ML-r2SCAN meta-GGA gives DyRuSi (Pnma) a ρ(300 K) of 74 μΩ cm.

ML-r2SCAN with HSE06 band edges gives a P-on-S antisite in orthorhombic Al₅P₃S₃ (Pmm2) (growth conditions most conducive to defect formation) (remark: further charges may be stable) a defect formation energy at mid-gap of 0.99 eV.

ML-r2SCAN meta-GGA predicts that tetragonal ScHf₂AlC (P4/mmm) has a rigidity modulus of 106 GPa.

ML-r2SCAN+rVV10 predicts that orthorhombic Sn₂Pd₄Pb₃Se₅ (Cmc2₁) has a plasma frequency of 1.59 eV.

ML-r2SCAN meta-GGA predicts that rhombohedral SiGeRu₄ (R3m) has a ΔHf of -0.10 eV/atom.

ML-r2SCAN meta-GGA gives amorphous (SiO₂)₀.₄₆₉(ZnO)₀.₃₄₆(Ga₂O₃)₀.₁₁₇(GeO₂)₀.₀₆₇ (remark: a learned potential made the glass) a zero-frequency dielectric constant of 7.6.

ML-r2SCAN+rVV10 with HSE06 band edges gives gallium arsenide (110) (F4̄3m) on top of hafnium disulfide (0001) (P3̄m1) a barrier height for holes going from GaAs to HfS₂ of 1.46 eV.

ML-r2SCAN+rVV10 with HSE06 band edges gives Fm-3m ScS(100) on Fdd2 Ba3P4(100) (remark: this method failed a lab check) an n-type SBH of 0.19 eV.

ML-r2SCAN meta-GGA gives AgPd12K16P3 (P1) a rigidity modulus of 8.8 GPa.

ML-r2SCAN with HSE06 band edges gives a Cs-on-In antisite in rhombohedral CsInO₂ (R3̄m) (growth conditions most conducive to defect formation) (remark: further charges may be stable) a defect formation energy at mid-gap of 3.70 eV.

ML-r2SCAN+rVV10 predicts that a scandium trialuminide (110) (Pm3̄m)/molybdenum dioxide (101̄) (P2₁/c) junction, lattice match 3 (remark: this method failed a lab check) has a work of interfacial separation of 2.52 J/m².

ML-r2SCAN with HSE06 band edges predicts that interstitial S in AgAlS2 (Pna21) (remark: further charges may be stable) has an E(1+/0) - E_VBM of 0.66 eV.